Estimated by a model fitted to DFT

Calculations on B1 HoS(100) with a cubic Laves phase MgCu2(100) overlayer with estimated r²SCAN+rVV10 yield a work of separation of 1.5 J/m².
With estimated r²SCAN+rVV10, we obtain for monoclinic Ga2Se3(010) with a monoclinic NdPO4(010) overlayer a work of separation of 0.48 J/m².
Calculations on cubic LaSn3(110) with a hexagonal Ru(0001) overlayer with estimated r²SCAN+rVV10 yield a work of separation of 3 J/m².
Calculations on Pm-3m HfRu(110) on I4/mmm NbGa3(101) with estimated r²SCAN+rVV10 yield a work of separation of 3.78 J/m².
With estimated r²SCAN+rVV10, we obtain for loellingite FeAs2(010) with an orthorhombic PdS2(001) overlayer a work of separation of 0.49 J/m².
With estimated r²SCAN+rVV10, we obtain for I4/mcm Zr2Si(001) on P42/mnm IrO2(100) a work of separation of 6.38 J/m².
Calculations on face-centered cubic Pt(111) with a trigonal PtSe2(0001) overlayer with estimated r²SCAN+rVV10 yield a work of separation of 1.59 J/m².
With estimated r²SCAN+rVV10, we obtain for cubic YB12(110) with a tetragonal TiAl3(112) overlayer a work of separation of 3.7 J/m².
Calculations on Pt(001) deposited on C-terminated Ti3AlC(111) with estimated r²SCAN+rVV10 (remark: this method has passed no lab check, and failed one on pairs that react) yield a work of separation of 5.54 J/m².
Calculations on P212121 BaSiO3(001) on Fm-3m Xe(110) with estimated r²SCAN+rVV10 yield a work of separation of 0.16 J/m².
With estimated r²SCAN+rVV10, we obtain for Ti(0001) deposited on B-terminated HfB2(0001) (remark: this method has passed no lab check, and failed one on pairs that react) a work of separation of 6.85 J/m².
With estimated r²SCAN+rVV10, we obtain for hexagonal NbB2(10-11) with a hexagonal LiPd(10-11) overlayer a work of separation of 2.53 J/m².